CsSmO2 (space group I41/amd), (105) surface | ML-r²SCAN | specific surface energy: 0.50 J m-2